Estimates for ideal, clean interfaces

[surrogate r²SCAN+rVV10] TiS3(001) covered by InBr(010): work of separation = 0.32 J/m²
[surrogate r²SCAN+rVV10] BaO(100) covered by Nb(111) (remark: this method failed a lab check: work of separation): work of separation = 1.83 J/m²
[surrogate r²SCAN+rVV10] hexagonal BN(0001) covered by TaB2(10-11) (remark: this method failed a lab check: work of separation): work of separation = 0.35 J/m²
[surrogate r²SCAN+rVV10] interface between Zn(0001) and YAlO3(010) (orthorhombic perovskite structure) (remark: this method failed a lab check: a work of adhesion's change between two substrates): work of separation = 1.34 J/m²
[surrogate r²SCAN+rVV10] interface between AgMg(110) and ScN(001) (rock salt structure) (remark: this method failed its lab check): work of separation = 1.03 J/m²
[surrogate r²SCAN+rVV10] I4/mcm Ta2Ni(110) on C2/m SrBi2O4(100) (remark: this method failed a lab check: work of separation): work of separation = 2.48 J/m²
[surrogate r²SCAN+rVV10] Pm-3m KMgH3(110) on C2/m Gd3BiO3(100): work of separation = 1.26 J/m²
[surrogate r²SCAN+rVV10] TiGa3(112) covered by Pt3Si(11-1): work of separation = 3.39 J/m²
[surrogate r²SCAN+rVV10] TmMg(110) covered by YB2(10-10): work of separation = 3.73 J/m²
[surrogate r²SCAN+rVV10] Pm-3m ZrIr3(111) on P63/mmc Al5C3N(0001) (remark: this method failed a lab check: work of separation): work of separation = 2.39 J/m²
[surrogate r²SCAN+rVV10] TaN(10-10) [P-6m2] covered by bcc W(110): work of separation = 3.47 J/m²
[surrogate r²SCAN+rVV10] C2/m Nb6C5(11-1) on P42/mnm TiO2(101) (remark: this method failed a lab check: work of separation): work of separation = 2.11 J/m²